Crystal & Symmetry & Functional & Predicted E_gap with SO coupling [eV] \\
\hline
La8AgSn2 & C2/m, monoclinic & ML-DFT-r2SCAN & 0.00 \\
CoNi6Mg & P-6m2, hexagonal & ML-DFT-r2SCAN & 0.00 \\
Y3BiO6 & P21/m, monoclinic & ML-DFT-HSE06 & 3.29 \\
P2S3 & P213, cubic & ML-DFT-HSE06 & 3.51 \\
TaCuAs & Pnma, orthorhombic & ML-DFT-r2SCAN & 0.00 \\
La2Mg2SbAsO2 & P2/m, monoclinic & ML-HSEsol & 1.34 \\
Ir3GaBi2 & Ibam, orthorhombic & ML-r2SCAN+rVV10 & 0.00 \\
UHSeS & R3m & ML-r2SCAN+rVV10 & 0.28 \\
Cs3PaSn2Te6 & P-1, triclinic & ML-r2SCAN+rVV10 & 0.84 \\
C5H16CrN2O4 & P-1, triclinic & ML-DFT-HSE06 & 4.60 \\
Ca4LiIn3 & P4/mmm, tetragonal & ML-DFT-r2SCAN & 0.00 \\
GeTa2O7 & Pnna, orthorhombic & ML-DFT-HSE06 & 4.40 \\
Ba8MgGa2Sn3As12 & P-421c, tetragonal & ML-r2SCANh & 1.24 \\
LiSr6Al6TaO18 & R-3, rhombohedral & ML-DFT-HSE06 & 5.64 \\
BiPtSbO6 & P-31c & ML-DFT-r2SCAN & 1.62 \\
CoPt2In4 & R-3m, rhombohedral & ML-DFT-r2SCAN & 0.00 \\